Machine-learning estimates, not calculations

formula	space group	case	functional	binding energy (positive if they attract) (between neutral defects) [eV]
3C-SiC	F-43m	Te on Si's site next to Zn on C's site	ML-HSE06	4.53